# Estimates from a network trained on simulations (not simulated directly)

[ML-r²SCAN+rVV10] amorphous Ta0.95Lu0.05O0.98N0.98 (remark: a learned potential made the glass): density = 9.04 g/cm³